Compound & Symmetry & System & Method & Electron affinity χ [eV] \\
\hline
Fe2Co(SO4)2(TeO3)2 & P-1 & (001) surface, from the bulk band edges & ML-HSE & 4.4 \\